Within ML-r²SCAN+rVV10, monolayer SnSe on Co(10-10) is found to have an unrelaxed work of separation W_sep of 2.59 J/m2.
Within ML-r²SCAN+rVV10, the Pd (100)/α-In2Se3 monolayer (tetrahedral In down) contact is found to have an unrelaxed work of separation W_sep of 1.85 J/m2.
Within ML-r²SCAN+rVV10, the Cu3Au (111)/SnSe monolayer contact is found to have an unrelaxed work of separation W_sep of 1.01 J/m2.
Within ML-r²SCAN+rVV10, the Rh (100)/WSSe monolayer (S side down) contact is found to have an unrelaxed work of separation W_sep of 1.63 J/m2.